Rough figures, taken from calculations and perturbed at random

Si, complex formed by substitutional platinum and substitutional nitrogen
functional: approximate HSE06
E_b for neutral defects (positive = bound): 1.07 eV

monoclinic HfO2 in P21/c, Ba on Hf's site next to Nb on Hf's site
functional: approximate HSE06
(-/2-) level relative to the valence band maximum: 4.67 eV

SiC in P63mc, No. 186, interstitial hydrogen (H_i) diffusion, 4H, +1 charge state
functional: approximate HSE06
(0 0 1) in-plane migration barrier: 0.59 eV

wurtzite AlN in P63mc, S on N's site next to S on N's site
functional: approximate HSE06
E_b for E_F = E_v + E_g/2 (positive = bound): -0.21 eV

InP, complex formed by a missing phosphorus atom and silicon incorporated on the indium sublattice
functional: approximate HSE06
E_b for Si_In^{•} + v_P^{••} -> (Si_In–v_P)^{•••} (positive = bound): -0.31 eV

sapphire (Al2O3), complex formed by fluorine incorporated on the oxygen sublattice and fluorine incorporated on the oxygen sublattice
functional: approximate HSE06
E_b for neutral defects (positive = bound): 2.34 eV